Approximate values from a learned model for known or invented materials:

ML-HSE06, on the structure from r²SCAN run on CuZn2ScO4 (Fddd) finished: high-frequency dielectric constant ε∞ = 4.31
ML-HSE06 hybrid DFT run on RaZrS3 (radium zirconium sulfide) (Pnma, orthorhombic) finished: high-frequency dielectric constant ε∞ = 7.32
ML-r2SCAN meta-GGA run on CsLaV4O12 (cesium lanthanum vanadium oxide) (P21, monoclinic) finished: high-frequency dielectric constant ε∞ = 3.54
ML-r²SCAN+U+rVV10 and HSE06 run on K5MgCoCl9 (potassium magnesium cobalt chloride) (P21/c, monoclinic) finished: high-frequency dielectric constant ε∞ = 2.51
ML-HSE06 hybrid DFT run on Rb7Ce2Pu5Hf2S18 (P21) finished: high-frequency dielectric constant ε∞ = 4.84
ML-r²SCAN0 run on Rb3ReO5 (rubidium rhenium oxide) (P21, monoclinic) finished: high-frequency dielectric constant ε∞ = 2.53
ML-r2SCAN meta-GGA run on Ba3AlO4F (I4/mcm, tetragonal) finished: high-frequency dielectric constant ε∞ = 3.50
ML-HSE06 hybrid DFT run on CoAuF6 (P-1) finished: high-frequency dielectric constant ε∞ = 2.97
ML-HSE06 hybrid DFT run on KTlZnF6 (potassium thallium zinc fluoride) (P-31c, trigonal) finished: high-frequency dielectric constant ε∞ = 2.09
ML-HSE06 hybrid DFT run on CuSnF6 (copper tin fluoride) (P-1, triclinic) finished: high-frequency dielectric constant ε∞ = 2.24
ML-HSE06 hybrid DFT run on Sc2ZrO5 (scandium zirconium oxide) (Cmcm, orthorhombic) finished: high-frequency dielectric constant ε∞ = 3.65
ML-r2SCAN meta-GGA run on Sr6SnO8 (strontium tin oxide) (Fm-3m, cubic) finished: high-frequency dielectric constant ε∞ = 3.33
ML-HSE06 hybrid DFT run on YInGaIrO6 (Pnma, orthorhombic) finished: high-frequency dielectric constant ε∞ = 4.80
ML-r2SCAN meta-GGA run on Na4Ta3NbO12 (sodium tantalum niobium oxide) (R3, rhombohedral) finished: high-frequency dielectric constant ε∞ = 4.48
ML-r2SCAN meta-GGA run on Sn3SiO8 (P3m1) finished: ion-clamped dielectric constant (r²SCAN) = 3.57
ML-r2SCAN meta-GGA run on CsYCd2S4 (cesium yttrium cadmium sulfide) (P21, monoclinic) finished: ion-clamped dielectric constant (r²SCAN) = 4.67